Machine-learning estimates, not calculations

At the estimated HSE06 level, a beryllium atom at an interstitial site next to interstitial nickel in wurtzite GaN in P63mc shows an equilibrium binding energy at mid-gap of 0 eV.

At the estimated HSE06 level, Lu on Y's site next to Si on Y's site in cubic Y2O3 in Ia-3 shows an energy gain upon Lu_Y(0) + Si_Y(-1) → Lu_Y–Si_Y(-1) of 0.13 eV.

At the estimated HSE06 level, the Sn_Hf-Cu_i pair in zircon-type HfSiO4 shows a stabilization energy of the pair in Sn_Hf(0) + Cu_i(+1) → Sn_Hf–Cu_i(+1) of 0.23 eV.

At the surrogate HSE06 level, Ca on the Be sublattice and one C atom in place of a host O atom side by side in wurtzite BeO shows a binding energy (attraction positive) for C_O(0) + Ca_Be(0) → C_O–Ca_Be(0) of 1.03 eV.